Estimates for ideal, clean interfaces

Compound, Theory, Remark, Ideal work of separation [J m-2]
Ag(001)/OsO2(110) interface, ML-r2SCAN+rVV10, "this method has passed no lab check, and failed one on pairs that react", 1.48
Pnma Ir2Si(001)/P42/n Hf3Ge(110) junction, ML-r2SCAN+rVV10, -, 5.77
P43212 Cu2S(100)/F-43m LiZnN(110) junction, ML-r2SCAN+rVV10, -, 0.78
Pt(001)/Cu2O(111) interface, ML-r2SCAN+rVV10, this method failed a lab check: a work of adhesion's change between two substrates, 2.53
P-3m1 PtSe2(0001)/R-3m Al4C3(0001) junction, ML-r2SCAN+rVV10, this method failed a lab check: work of separation, 0.44
Pnnm FeP2(101)/Pm-3m SrMnO3(100) junction, ML-r2SCAN+rVV10, -, 2.89
P6/mmm LaZn5(10-10)/P-43m Cu3NbSe4(110) junction, ML-r2SCAN+rVV10, this method failed a lab check: work of separation, 1.66
Nb(110)/α-cristobalite-structured SiO2(111) interface, ML-r2SCAN+rVV10, this method failed a lab check: a work of adhesion's change between two substrates, 1.53
Fm-3m Au(110)/Fm-3m Na2S(111) junction, ML-r2SCAN+rVV10, this method failed a lab check: work of separation, 0.88
I4/mcm Co2B(211)/P63/mmc AlTi4N3(0001) junction, ML-r2SCAN+rVV10, -, 5.64
Ni(111)/N-terminated tungsten carbide-structured TaN(10−12) interface, ML-r2SCAN+rVV10, "this method has passed no lab check, and failed one on pairs that react", 2.88
P6222 NbSi2(0001) on Pm-3m Ti3AlN(100), ML-r2SCAN+rVV10, -, 3.58
P6/mmm ThNi2(10-11)/P-3m1 Sc2C(01-11) junction, ML-r2SCAN+rVV10, -, 2.36
Pbcm TlF(100) on I41/amd SrCu2O2(100), ML-r2SCAN+rVV10, -, 0.51
Cmcm SrSn(010)/P63/mmc AuSn(10-11) junction, ML-r2SCAN+rVV10, -, 1.42
R-3m Pt2Te3(0001)/I4/mcm TlInTe2(211) junction, ML-r2SCAN+rVV10, this method failed a lab check: work of separation, 0.32